ML-DFT (r2SCAN) predicts that an amorphous SiO2/HfO2 stack with an oxide layer whose cations are 75% indium and 25% phosphorus (remark: a learned potential made the glass; this method failed a lab check; the HfO2 is largely crystalline) has a threshold shift of -0.190 V.
ML-DFT (r2SCAN) gives a N8O2Ti9(1 1 4) slab (space group P-1) a work function of 2.78 eV.
ML-DFT (r2SCAN) gives a Ca3INa3O8(10-14) slab (space group R-3m) (from the bulk band edges) an ionization energy of 4.78 eV.
ML-r²SCAN on a learned potential's paths gives Cu interstitial migration in Al2CuO6Sb (space group C2/m) (ion charge: 2, path: the easiest) a migration barrier of 0.44 eV.
ML-r²SCAN with HSE06 band edges predicts that a substitutional F impurity at the O site (F_O) in Li2Mo2O7 (space group P-1) (remark: further charges may be stable) has a transition level above valence band (+1/0) of 3.42 eV.
ML-DFT (r2SCAN) predicts that Co4CrSi5 (space group P-421m) has an estimated band gap of 0.00 eV.
ML-DFT (r2SCAN) predicts that MoSi3Tc4 (space group Cmcm) has a phonon-limited resistivity at 300 K of 58 μΩ cm.
ML-DFT (r2SCAN) gives N4ScTaTi2 (space group P4/nmm) a plasma frequency of 7.15 eV.
ML-r²SCAN+rVV10 gives amorphous Sb51Ge6S34Se9 (remark: a learned potential made the glass) a density of 4.82 g/cm³.
ML-hybrid DFT (HSE06) predicts that Cs2FeH16Si31 (space group P1) has an estimated band gap of 1.61 eV.
ML-DFT (r2SCAN) predicts that O8RbScW2 (space group P-3m1) has a formation energy of -2.70 eV/atom.
ML-r²SCAN+rVV10 with HSE06 band edges gives trigonal SiO2(01-11) covered by FeP2(101) a valence offset (film less substrate) of 3.39 eV.
ML-DFT (r2SCAN) predicts that OsSiSr (space group P4/nmm) has a bulk modulus of 42.8 GPa.
ML-r²SCAN+rVV10 gives bilayer WSe2 (remark: this method failed a lab check) a work of separation of 0.350 J/m².
ML-DFT (r2SCAN) predicts that AlNV2 (space group P63/mmc) has a phonon-limited resistivity at 300 K of 28.9 μΩ cm.
ML-DFT (r2SCAN) gives ScTcC2 (space group P63/mmc) a phonon-limited resistivity at 300 K of 68 μΩ cm.